Task: estimate the ML-DFT-LDA result for the (10-11) surface of MnRhGa (P63/mmc).
Answer: work function Φ 4.58 eV

Q: What does ML-r²SCAN+rVV10 with HSE06 band edges give for the YB12 (110)/ZnGa2O4 (110) interface (remark: this method failed a lab check)?
A: The E_c − E_F at the interface is 0.63 eV.

Task: estimate the ML-r2SCAN meta-GGA result for non-crystalline 89.5SiO2–7.2Al2O3–3.3La2O3 (mol%) (remark: a learned potential made the glass).
Answer: ΔE_form -2.99 eV/atom

Q: What does ML-r2SCAN meta-GGA give for Sr2Nb2O7 (Fd-3m)?
A: The ε_s is 191.

Task: estimate the ML-r²SCAN+U result for orthorhombic NbVO5 (Pnma, orthorhombic).
Answer: electronic part of the relative permittivity (ε_el) 4.66

Task: estimate the ML-r2SCAN meta-GGA result for the Cu(Y) alloy at 650 K.
Answer: GB segregation free energy -1.43 eV

Task: estimate the ML model of a dielectric-dependent hybrid + SOC result for PbZr0.5Hf0.5O3/KTa0.75Nb0.25O3 on BiIn0.75Lu0.25O3(001) (remark: this method failed a lab check).
Answer: electron barrier from the first layer into the second layer -0.99 eV

Task: estimate the ML-r2SCAN meta-GGA result for triclinic In4Si3O12 (P1, triclinic) (T = 300 K).
Answer: κ_L (isotopically pure) 4.0 W/m·K

Task: estimate the ML-RPBE result for the (001) surface plane of tetragonal YOs2B2 (I4/mmm, tetragonal).
Answer: RPBE-calculated oxygen adsorption energy ΔE_O* -1.38 eV

Task: estimate the ML-r2SCAN meta-GGA result for the neutral V_C defect in monoclinic DyNb4C4 (C2/m, monoclinic) (C-rich limit).
Answer: defect formation energy 1.81 eV

Q: What does an ML model of a dielectric-dependent hybrid + SOC give for NaTa0.25Sb0.75O3/BiAlO3 on SrHf0.25Ti0.75O3(001) (remark: this method failed a lab check)?
A: The hole barrier from the first layer into the second layer is -1.12 eV.

Q: What does ML-r²SCAN with HSE06 band edges give for YRh2 on BAs(110) (remark: this method failed a lab check)?
A: The E_c − E_F at the interface is 1.45 eV.